Rough figures, taken from calculations and perturbed at random.

Within the approximate r2SCAN+rVV10 approximation, the unrelaxed work of adhesion for monolayer antimonene on CoSi2(111) takes the value 0.65 J m⁻².
The approximate r2SCAN+rVV10 data give the unrelaxed work of adhesion for ML MoTe₂ supported on 1T-TaS₂ as 0.65 J m⁻².
The approximate r²SCAN number for the unrelaxed W_sep of crystalline Os on an a-HfSiO₄ substrate, with 7 interfacial O atoms per nm² (remark: a learned potential made the glass) is 0.5 J m⁻².
Approximate r²SCAN predicts the unrelaxed W_sep for NbTa on an a-HfO₂ substrate (remark: a learned potential made the glass) to be about 3.01 J m⁻².
In the case of SnTi on amorphous HfSiO4 (remark: a learned potential made the glass), the unrelaxed W_sep from approximate r²SCAN is 0.7 J m⁻².
If approximate r²SCAN is used for crystalline TaZrC₂ on an a-HfO₂ substrate, with 7 interfacial O atoms per nm² (remark: a learned potential made the glass), the resulting unrelaxed W_sep is about 1.97 J m⁻².
With approximate r²SCAN, the unrelaxed W_sep for crystalline WC on amorphous ZrO2 with 2 O/nm² between them (remark: a learned potential made the glass) is about 2.8 J m⁻².
As for Ni₃Bi on an a-ZrO₂ substrate (remark: a learned potential made the glass), the unrelaxed W_sep with approximate r²SCAN comes out at about 0.4 J m⁻².
According to approximate r2SCAN+rVV10, the unrelaxed work of adhesion for ML ZrS₂ supported on TaSe₂ equals about 0.00 J m⁻².
This section concerns ML WSi₂N₄ supported on NbSe₂, whose unrelaxed work of adhesion in approximate r2SCAN+rVV10 is about 0.24 J m⁻².
If approximate r2SCAN+rVV10 is used for ML WS₂ supported on As(0001), the resulting unrelaxed work of adhesion is about 0.40 J m⁻².
With exchange and correlation described by approximate r²SCAN, the unrelaxed W_sep for HfV on amorphous Al2O3 (remark: a learned potential made the glass) is about 3.9 J m⁻².
Turning to Sr₃Ti on an a-HfO₂ substrate (remark: a learned potential made the glass), the approximate r²SCAN unrelaxed W_sep amounts to 2.96 J m⁻².
Estimated unrelaxed W_sep for crystalline NbRu on an a-Al₂O₃ substrate (remark: a learned potential made the glass) (approximate r²SCAN): 3.1 J m⁻².
